Machine-learning estimates for real and hypothetical materials (not first-principles results):

tetragonal CoY$_{2}$O$_{4}$ (cobalt yttrium oxide) (P4$_{2}$/m, tetragonal), temperature: 300 K / ML-r²SCAN+U / four phonon percent of heat carrying phonons scattering: 8.0
monoclinic Zn$_{2}$ZrF$_{8}$ (zinc zirconium fluoride) (C2/m, monoclinic), temperature: 300 K / ML-r2SCAN / four phonon percent of heat carrying phonons scattering: 18.2
Rb2HfSi2O7 (P-1), at 300 K / ML-r2SCAN / four phonon percent of heat carrying phonons scattering: 12.0
Y5In4N9 (Pbcm), at 300 K / ML-r2SCAN / four phonon percent of heat carrying phonons scattering: 8.6
orthorhombic Tm(OH)$_{2}$Cl (Pnma, orthorhombic), temperature: 300 K / ML-r²SCAN+rVV10 / four phonon percent of heat carrying phonons scattering: 8.6
GdAsS4 (I41/acd), at 300 K / ML-r2SCAN / four phonon percent of heat carrying phonons scattering: 6.4
tetragonal LaMnSbO (P4/nmm, tetragonal), temperature: 300 K / ML-r2SCAN / four phonon percent of heat carrying phonons scattering: 7.4
orthorhombic Lu$_{3}$CoO$_{6}$ (lutetium cobalt oxide) (Cmc2$_{1}$, orthorhombic), temperature: 300 K / ML-r2SCAN / four phonon percent of heat carrying phonons scattering: 7.2
orthorhombic barium monoferrite (Pmm2, orthorhombic), temperature: 300 K / ML-r²SCAN+U / four phonon percent of heat carrying phonons scattering: 16.1
HgMg5O6 (C2/m), at 300 K / ML-r2SCAN / four phonon percent of heat carrying phonons scattering: 10.9
rhombohedral Sn$_{4}$Nb$_{2}$SO$_{12}$ (R3m, rhombohedral), temperature: 300 K / ML-r2SCAN / four phonon percent of heat carrying phonons scattering: 12.6
trigonal Sr$_{2}$ZnCl$_{3}$F$_{3}$ (P$\bar{3}$m1, trigonal), temperature: 300 K / ML-r2SCAN / four phonon percent of heat carrying phonons scattering: 14.4